Properties predicted by machine learning for materials that may not exist (not first-principles results)

With ML-DFT-r2SCAN, we obtain for NaEr3Ag7Sb3F10 (space group Fdd2) a ΔHf of -2.33 eV/atom. Calculations on Ta2TeO6 (space group P42/mnm) with ML-r2SCAN+U yield a ΔHf of -2.48 eV/atom.